Estimates, from a fitted model

# ML-estimated optical dielectric constant; ML-estimated Debye θ [K]; ML-estimated dielectric constant; ML-estimated volume per atom [Å³]
Sm2NiO4 = 4.67 389 24 12.6
Al₀.₇₉Ga₀.₂₁N = 4.33 843 9 10.6
HgO0.08S0.92 = 7.4 137 18 24
Co1.5V1.5O4 = 5.6 482 16 10.2
Pd₀.₇₇₆Pt₀.₁₉₄S₂ = 13.9 258 16 18.6
Zn₇BiO₁₂ = 4.68 410 14 11.4
ErZnO₃ = 3.82 409 15 12.4
RbAl3As6O20 = 2.84 459 7.1 13.1
SnNCl = 4.60 260 11 19.1
KFeMoS4 = 6.2 216 11 23
KSmSe₂ = 5.1 230 11 30
Pb₃MnNb₂O₉ (space group Pm3̄m, #221) = 6.1 335 90 13.6
Ba2Mg2Al12O22 = 2.69 563 9 12.7
Pr₆Ho₄Zn₃S₁₈ = 6.9 288 20 22
IBr₅ (space group C2/c, #15) = 5.3 112 5.6 35
Ca₃B₂As₄ = 8.1 296 14 22
ZnS₀.₉₉Te₀.₀₁ (space group F4̄3m, #216) = 5.2 340 8 19.9
Ga2Se2.85S0.15 = 6.5 241 10 25
NbGeHO₅ = 3.86 443 18 12.0
RbAu(MoO₄)₂ = 4.17 224 9 16.0
Sn₀.₂Zr₀.₈O₂ = 4.59 535 23 11.5
Al₀.₅₉In₀.₄₁N (space group P6₃mc, #186) = 4.89 594 10 12.2
BiAuO2 = 6.5 187 25 17.3
KSn₀.₁Hg₀.₉As = 10.6 171 16 29